Surrogate-model predictions for materials that may not exist (not calculations)

We ran ML-r2SCAN on LiZn in Fd-3m and found that its lightness (L*) is 96.3.
When Eu<sub>3</sub>Cs<sub>2</sub>Zn<sub>2</sub>P<sub>4</sub> in P-3m1 is calculated with ML-r2SCAN, the lightness (L*) is 60.7.
We ran ML-r2SCAN on SrAuAl<sub>4</sub> in P6/mmm and found that its lightness (L*) is 82.8.
When MgOsTeO<sub>6</sub> in P-31c is calculated with ML-r2SCAN, the lightness (L*) is 48.6.
When V<sub>4</sub>Mn in R-3m is calculated with ML-r2SCAN, the lightness (L*) is 80.9.
When Sn<sub>3</sub>YTe<sub>4</sub> in Amm2 is calculated with ML-r2SCAN+rVV10, the lightness (L*) is 79.4.
When La<sub>6</sub>Hf<sub>2</sub>MnNi<sub>6</sub> in P3m1 is calculated with ML-r2SCAN, the lightness (L*) is 79.3.
When CaZnGa<sub>2</sub>Al in Pmm2 is calculated with ML-r2SCAN, the lightness (L*) is 81.1.
We ran ML-r2SCAN on Sr<sub>4</sub>In<sub>3</sub>Ga<sub>8</sub>Cu<sub>2</sub>Pt<sub>8</sub> in P4mm and found that its lightness (L*) is 84.1.
We ran ML-r2SCAN on Ba<sub>3</sub>Pd<sub>9</sub>SbAs<sub>2</sub> in P-3m1 and found that its lightness (L*) is 73.2.
We ran ML-r2SCAN on Sr<sub>2</sub>Cu<sub>3</sub>Pd<sub>3</sub>Pt<sub>4</sub> in Cmcm and found that its lightness (L*) is 81.2.
When Ge4 Pt2 Ra1 Y3 in No. 115 is calculated with ML-r2SCAN, the lightness (L*) is 73.6.
When Ca2SnGe2 in P4/mbm is calculated with ML-r2SCAN, the lightness (L*) is 77.1.
We ran ML-r2SCAN on Zr<sub>4</sub>GaNS<sub>2</sub> in P-3m1 and found that its lightness (L*) is 78.3.
When Ca<sub>3</sub>Fe<sub>4</sub>Sn<sub>13</sub> in Pm-3n is calculated with ML-r2SCAN, the lightness (L*) is 82.9.
When Ti3Mn10Ag2Ge17 in Pmmm is calculated with ML-r2SCAN, the lightness (L*) is 78.0.
We ran ML-r2SCAN on Mg<sub>3</sub>TiVCu<sub>3</sub> in P4/mmm and found that its lightness (L*) is 83.1.
When Dy<sub>2</sub>Ru<sub>2</sub>GaSi<sub>3</sub> in P2<sub>1</sub>/m is calculated with ML-r2SCAN, the lightness (L*) is 72.2.
We ran ML-r2SCAN on Ca<sub>5</sub>Ag<sub>2</sub>Sb in I4/mcm and found that its lightness (L*) is 74.1.
When SiNi<sub>5</sub>Ga<sub>2</sub> in P4/mmm is calculated with ML-r2SCAN, the lightness (L*) is 79.3.
When V6NiPt in Pm-3 is calculated with ML-r2SCAN, the lightness (L*) is 85.7.
We ran ML-r2SCAN on VMo14Mn in P4/mmm and found that its lightness (L*) is 82.0.
We ran ML-r2SCAN on Mn<sub>3</sub>Zn<sub>2</sub>GaAg<sub>3</sub>Ir<sub>3</sub> in F-43m and found that its lightness (L*) is 78.1.
We ran ML-r2SCAN on PdIr<sub>2</sub>Zn<sub>3</sub> in Cmmm and found that its lightness (L*) is 77.5.